Estimates, from a fitted model

Columns: ML-estimated Debye characteristic temperature [kelvins]; ML-estimated coefficient of thermal conductivity [W/mK]; ML-estimated highest phonon frequency [cm⁻¹]; ML-estimated incompressibility [GPa]; ML-estimated ΔH_f [eV/atom]
HfIr is 233, 41.5, 135, 210, -0.98
BeSnSb2 (I-42d, no. 122) is 274, 8.3, 500, 55, -0.01
KNa2Ge17 is 280, 9.2, 289, 53, -0.04
Co3Ge2Te6 is 196, 1.61, 277, 43, -0.19
GdZr2 is 232, 10.4, 168, 65, -0.09
TaPdSi is 342, 9.7, 408, 210, -0.63
Sc(CuS)3 is 324, 1.46, 359, 80, -0.96
HoZn1.5Pt0.5 is 276, 15.5, 222, 90, -0.72